amorphous Te₀.₇₈Ge₀.₂₂; ML-HSE06 (remark: a learned potential made the glass); predicted bandgap without tail states: 1.2 eV
amorphous Te₀.₄₆S₀.₁₉Si₀.₁₇Sb₀.₁₁Ge₀.₀₇; ML-HSE06 (remark: a learned potential made the glass); predicted bandgap without tail states: 1.8 eV